Surrogate-model predictions

Task: estimate the ML-predicted r2SCAN+rVV10 result for P-3m1 TiSe2(0001) on Fd-3m YIr2(111).
Answer: work of separation 2.12 J m⁻²

Task: estimate the ML-predicted r2SCAN+rVV10 result for ε-Cu₁₅Si₄(100)/cubic CsPbF₃(100) (remark: this method failed a lab check: work of separation).
Answer: work of separation 0.77 J m⁻²

Q: What does ML-predicted r2SCAN+rVV10 give for tetragonal Zr₃GeO₈(001)/cubic RbBr(100)?
A: The work of separation is 0.39 J m⁻².

Q: What does ML-predicted r2SCAN+rVV10 give for orthorhombic Bi₂O₂S(110)/cubic BP(111)A?
A: The work of separation is 0.8 J m⁻².

Task: estimate the ML-predicted r2SCAN+rVV10 result for orthorhombic NbB(010)/tetragonal YSi₂(103).
Answer: work of separation 3.86 J m⁻²

Q: What does ML-predicted r2SCAN+rVV10 give for the TiAl(101)/β-gallia-type Ga₂O₃(010) interface (remark: this method failed a lab check: a work of adhesion's change between two substrates)?
A: The work of separation is 3.07 J m⁻².

Task: estimate the ML-predicted r2SCAN+rVV10 result for P312 SrGeTeO6(11-20) on C2/c ZnSiO3(100).
Answer: work of separation 1.27 J m⁻²

Task: estimate the ML-predicted r2SCAN+rVV10 result for monoclinic Zn₂V₂O₇(110)/trigonal Te(10-10).
Answer: work of separation 0.31 J m⁻²

Task: estimate the ML-predicted r2SCAN+rVV10 result for cubic RbHgF₃(110)/hexagonal BeO(11-20).
Answer: work of separation 1.15 J m⁻²

Q: What does ML-predicted r2SCAN+rVV10 give for the Be(0001)/Mo-terminated Mo₂B(001) interface (remark: this method has passed no lab check, and failed one on pairs that react)?
A: The work of separation is 4.58 J m⁻².

Task: estimate the ML-predicted r2SCAN+rVV10 result for the Ca(111)/LiYF₄(112) interface (remark: this method failed a lab check: a work of adhesion's change between two substrates).
Answer: work of separation 0.6 J m⁻²

Q: What does ML-predicted r2SCAN+rVV10 give for cubic NdB₆(111)/face-centered cubic Pb(110)?
A: The work of separation is 0.83 J m⁻².

Task: estimate the ML-predicted r2SCAN+rVV10 result for hexagonal Ru(10-10)/orthorhombic Sb₂Se₃(100) (remark: this method failed a lab check: work of separation).
Answer: work of separation 2.43 J m⁻²

Task: estimate the ML-predicted r2SCAN+rVV10 result for cubic Ca(110)/tetragonal SnO₂(110) (remark: this method failed a lab check: work of separation).
Answer: work of separation 2.41 J m⁻²

Task: estimate the ML-predicted r2SCAN+rVV10 result for tetragonal Pd₄Se(001)/tetragonal TiH₂(112).
Answer: work of separation 3.32 J m⁻²

Q: What does ML-predicted r2SCAN+rVV10 give for cubic MgPd(110)/orthorhombic AuSn₄(001)?
A: The work of separation is 1.7 J m⁻².

Q: What does ML-predicted r2SCAN+rVV10 give for the Fe(110)/β-silicon nitride-type Si₃N₄(10−10) interface (remark: this method failed its lab check)?
A: The work of separation is 3.14 J m⁻².

Q: What does ML-predicted r2SCAN+rVV10 give for Immm K2PtS2(001) on Cmc21 Y3GaO6(110)?
A: The work of separation is 0.9 J m⁻².

Task: estimate the ML-predicted r2SCAN+rVV10 result for Fm-3m PbTe(100) on Cmcm InBr(010).
Answer: work of separation 0.36 J m⁻²

Task: estimate the ML-predicted r2SCAN+rVV10 result for rhombohedral Fe₂O₃(01-12)/rhombohedral MgTiO₃(01-12).
Answer: work of separation 2.93 J m⁻²

Task: estimate the ML-predicted r2SCAN+rVV10 result for orthorhombic Pt₃Ge₂(100)/B2 TbZn(110).
Answer: work of separation 3.43 J m⁻²

Q: What does ML-predicted r2SCAN+rVV10 give for hexagonal Ru(10-10)/tetragonal Sn(100)?
A: The work of separation is 3.53 J m⁻².

Task: estimate the ML-predicted r2SCAN+rVV10 result for P4/nmm LiOH(001) on Pnnm FeP2(001).
Answer: work of separation 0.47 J m⁻²

Q: What does ML-predicted r2SCAN+rVV10 give for the Ce(001)/α-silicon nitride-type Si₃N₄(0001) interface (remark: this method failed its lab check)?
A: The work of separation is 2.99 J m⁻².

Task: estimate the ML-predicted r2SCAN+rVV10 result for NiAl(110) on TiSi(110) (FeB structure) (remark: this method has passed no lab check, and failed one on pairs that react).
Answer: work of separation 2.71 J m⁻²

Q: What does ML-predicted r2SCAN+rVV10 give for TaN(11-20) (P-62m)/B2 PrHg(100)?
A: The work of separation is 3.07 J m⁻².

Q: What does ML-predicted r2SCAN+rVV10 give for B2 HoHg(100)/bixbyite Lu₂O₃(100) (remark: this method failed a lab check: work of separation)?
A: The work of separation is 1.98 J m⁻².

Task: estimate the ML-predicted r2SCAN+rVV10 result for the Al₃Sc(111)/SnO(001) interface (remark: this method failed a lab check: a work of adhesion's change between two substrates).
Answer: work of separation 0.75 J m⁻²

Q: What does ML-predicted r2SCAN+rVV10 give for fcc Cu(111)/cubic RuTe₂(100) (remark: this method failed a lab check: work of separation)?
A: The work of separation is 1.61 J m⁻².

Q: What does ML-predicted r2SCAN+rVV10 give for orthorhombic YF₃(010)/cubic CsF(100)?
A: The work of separation is 0.25 J m⁻².

Q: What does ML-predicted r2SCAN+rVV10 give for hexagonal Ta₅N₆(0001)/orthorhombic BaCO₃(100) (remark: this method failed a lab check: work of separation)?
A: The work of separation is 1.51 J m⁻².

Task: estimate the ML-predicted r2SCAN+rVV10 result for R-3m B(10-11) on R-3 CaSnF6(01-12).
Answer: work of separation 1.7 J m⁻²